Surrogate-model predictions for possibly hypothetical materials:

Calculations on largely disordered ScV on top of a-ZrO2 with ML-r²SCAN (remark: a learned potential made the glass; this method failed a lab check) yield an EWF of 3.52 eV.
Calculations on largely disordered RhSc on top of a-HfO2 with ML-r²SCAN (remark: a learned potential made the glass; this method failed a lab check) yield an EWF of 3.64 eV.
With ML-r²SCAN, we obtain for crystalline CuTc on top of a-HfO2 (remark: a learned potential made the glass; this method failed a lab check) an EWF of 4.27 eV.
Calculations on crystalline Mg3Mo on top of a-ZrO2 with ML-r²SCAN (remark: a learned potential made the glass; this method failed a lab check) yield an EWF of 3.55 eV.
With ML-r²SCAN, we obtain for Hf3Ni on top of a-ZrO2 (remark: a learned potential made the glass; this method failed a lab check) an EWF of 3.68 eV.
Calculations on SbSi3 on top of a-HfO2 with ML-r²SCAN (remark: a learned potential made the glass; this method failed a lab check) yield an EWF of 3.80 eV.
Calculations on Lu3Al on amorphous HfSiO4 with ML-r²SCAN (remark: a learned potential made the glass; this method failed a lab check) yield an EWF of 3.71 eV.
With ML-r²SCAN, we obtain for crystalline TiWN2 on top of a-HfSiO4, interfacial oxygen 2 nm⁻² (remark: a learned potential made the glass; this method failed a lab check) an EWF of 4.63 eV.
With ML-r²SCAN, we obtain for TlNb on top of a-HfSiO4 (remark: a learned potential made the glass; this method failed a lab check) an EWF of 4.15 eV.
With ML-r²SCAN, we obtain for crystalline Nb3YN4 on top of a-Al2O3 (remark: a learned potential made the glass; this method failed a lab check) an EWF of 3.67 eV.
Calculations on TaMg on amorphous SiO2 with ML-r²SCAN (remark: a learned potential made the glass; this method failed a lab check) yield an EWF of 3.36 eV.
Calculations on crystalline Ni3Ag on top of a-ZrO2 with ML-r²SCAN (remark: a learned potential made the glass; this method failed a lab check) yield an EWF of 4.39 eV.
Calculations on crystalline PtZrC2 on top of a-HfSiO4 with ML-r²SCAN (remark: a learned potential made the glass; this method failed a lab check) yield an EWF of 4.54 eV.
Calculations on crystalline V3Nb on top of a-HfSiO4 with ML-r²SCAN (remark: a learned potential made the glass; this method failed a lab check) yield an EWF of 4.07 eV.
With ML-r²SCAN, we obtain for largely disordered Au3Rh on top of a-Al2O3 (remark: a learned potential made the glass; this method failed a lab check) an EWF of 5.27 eV.
Calculations on Au3Ta on amorphous ZrO2 with ML-r²SCAN (remark: a learned potential made the glass; this method failed a lab check) yield an EWF of 4.43 eV.
With ML-r²SCAN, we obtain for Ca3Au on top of a-HfO2, interfacial oxygen 2 nm⁻² (remark: a learned potential made the glass; this method failed a lab check) an EWF of 3.33 eV.
With ML-r²SCAN, we obtain for PdZr on amorphous HfO2 (remark: a learned potential made the glass; this method failed a lab check) an EWF of 3.62 eV.
Calculations on crystalline NbZrN2 on top of a-Al2O3, interfacial oxygen 7 nm⁻² with ML-r²SCAN (remark: a learned potential made the glass; this method failed a lab check) yield an EWF of 5.21 eV.
Calculations on crystalline Ni3W on top of a-Al2O3 with ML-r²SCAN (remark: a learned potential made the glass; this method failed a lab check) yield an EWF of 4.55 eV.
Calculations on CoCa on top of a-HfSiO4 with ML-r²SCAN (remark: a learned potential made the glass; this method failed a lab check) yield an EWF of 3.66 eV.
With ML-r²SCAN, we obtain for Ir3W on top of a-Al2O3, interfacial oxygen 7 nm⁻² (remark: a learned potential made the glass; this method failed a lab check) an EWF of 6.14 eV.
With ML-r²SCAN, we obtain for NiRe on top of a-ZrO2 (remark: a learned potential made the glass; this method failed a lab check) an EWF of 4.32 eV.
With ML-r²SCAN, we obtain for RhLu on amorphous ZrO2 with 7 O/nm² between them (remark: a learned potential made the glass; this method failed a lab check) an EWF of 3.91 eV.
With ML-r²SCAN, we obtain for AgNb on top of a-HfO2, interfacial oxygen 4.5 nm⁻² (remark: a learned potential made the glass; this method failed a lab check) an EWF of 4.39 eV.
Calculations on crystalline WAlC2 on top of a-HfSiO4, interfacial oxygen 7 nm⁻² with ML-r²SCAN (remark: a learned potential made the glass; this method failed a lab check) yield an EWF of 4.38 eV.
With ML-r²SCAN, we obtain for crystalline TiSc on top of a-Al2O3, interfacial oxygen 4.5 nm⁻² (remark: a learned potential made the glass; this method failed a lab check) an EWF of 3.26 eV.
With ML-r²SCAN, we obtain for Au3Cr on top of a-SiO2 (remark: a learned potential made the glass; this method failed a lab check) an EWF of 4.51 eV.
Calculations on TlPd on top of a-ZrO2 with ML-r²SCAN (remark: a learned potential made the glass; this method failed a lab check) yield an EWF of 4.12 eV.
With ML-r²SCAN, we obtain for In3Au on amorphous SiO2 (remark: a learned potential made the glass; this method failed a lab check) an EWF of 3.99 eV.
Calculations on Nb3Sc on amorphous ZrO2 with ML-r²SCAN (remark: a learned potential made the glass; this method failed a lab check) yield an EWF of 3.71 eV.
Calculations on crystalline TaAlC2 on top of a-Al2O3 with ML-r²SCAN (remark: a learned potential made the glass; this method failed a lab check) yield an EWF of 4.31 eV.